Surrogate-model predictions

## 4H-SiC in P63mc, vacancy of C next to interstitial Ni
ML-predicted HSE06 hybrid DFT results
remark: shallow levels aren't counted
(2−/−) defect level above the top of the valence band: 2.8 eV

## monoclinic hafnium oxide, (Fᵢ–Liᵢ) defect complex
ML-estimated HSE06 hybrid DFT results
binding energy of the complex for Fermi level at the conduction band minimum (> 0 is attractive): 0.16 eV

## monoclinic ZrO2 in P21/c, Sr on Zr's site next to W on Zr's site
ML-HSE06 hybrid DFT results
remark: shallow levels aren't counted
(2−/−) defect level above the top of the valence band: 3.97 eV

## diamond cubic silicon, (Ag_Si–Mnᵢ) defect complex
ML-predicted HSE06 hybrid DFT results
remark: shallow levels aren't counted
(0/+) defect level above the top of the valence band: 0.33 eV

## α-gallium nitride, (As_N–Na_Ga) defect complex
ML-estimated HSE06 hybrid DFT results
remark: shallow levels aren't counted
(2+/3+) defect level below the bottom of the conduction band: 3.05 eV

## α-alumina, (C_O–Sn_Al) defect complex
estimated HSE06 hybrid DFT results
binding energy of the complex for (C_O-Sn_Al)′′′ from C_O′′ + Sn_Al′ (> 0 is attractive): 0.07 eV